Estimated by a model fitted to DFT

When tetragonal Ni2B (211) on a fcc Ac (100) substrate is calculated with surrogate r2SCAN+rVV10, the work of separation (WoS) is 3.2 J/m².